Estimates, from a fitted model

For each compound: ML-estimated energy gap [electronvolts]; ML-estimated Debye temperature [K]
Ag0.05Li0.45SiPb1.75S4: 2.19, 210
K2CuSiO4: 2.73, 370
Mn0.4Fe0.6F2: 6.27, 410
BiI0.75Br2.25: 2.25, 110
Al0.9Ga0.1N (P63mc, no. 186): 5.67, 890
Al10In3Cu8S25: 2.19, 350
SbPO: 1.79, 250
Al0.04Ga0.96TeCl: 2.58, 180
K2Cr3AgTe6: 0.46, 180
Ba0.5Cd0.5Se: 2.29, 200
Ba2TiO3F2: 3.49, 320
NiH8O4F2: 5.22, 470
Rb2Sn1.6Pb0.4IBr5: 1.85, 130
Li2CaSnS4 (I-42m): 3.00, 290
RbY3Sb2S7: 2.02, 250
Pb0.79Sn0.21S: 0.89, 200